Surrogate-model predictions

hexagonal Zr5Ge3(10-10) on an orthorhombic CoAsS(100) substrate; ML-predicted r2SCAN+rVV10 (remark: this method failed a lab check: work of separation); separation work: 3.03 J/m²
fcc Pt(111) on a rhombohedral KTbS2(0001) substrate; ML-predicted r2SCAN+rVV10 (remark: this method failed a lab check: work of separation); separation work: 0.51 J/m²
cubic NiAl(110) on a tetragonal Sr4As2O(001) substrate; ML-predicted r2SCAN+rVV10 (remark: this method failed a lab check: work of separation); separation work: 0.97 J/m²
P-6m2 ZrTe(10-10) on Pm-3m LaSn3(110); ML-predicted r2SCAN+rVV10; separation work: 0.8 J/m²
tetragonal Y2BiO2(001) on an orthorhombic CaZrO3(100) substrate; ML-predicted r2SCAN+rVV10 (remark: this method failed a lab check: work of separation); separation work: 1.53 J/m²
Cmc21 Al4CO4(110) on R-3c Ga2O3(10-11); ML-predicted r2SCAN+rVV10; separation work: 2.19 J/m²
SiC(100) (F-43m) on a tetragonal CsAgO(110) substrate; ML-predicted r2SCAN+rVV10; separation work: 0.86 J/m²
Fm-3m ZrN(100) on Pna21 ZnSiN2(100); ML-predicted r2SCAN+rVV10 (remark: this method failed a lab check: work of separation); separation work: 2.12 J/m²